- NaDyS2 (space group R-3m, no. 166), T = 300 K: ML-r2SCAN median velocity of the phonons responsible for heat conduction 2.3 km s⁻¹
- Al5Zn3Ir2Rh2N4 (space group P-3m1, no. 164): ML-r2SCAN color coordinate L* 70
- CaVO2(AsO4) (space group Cmc21): ML-r2SCAN shifted to the HSE06 gap Abbe coefficient 25
- Ca2AgRh3O8 (space group R3m, no. 160): ML-r2SCAN vibrational free energy F_vib at T = 298 K 38 meV per atom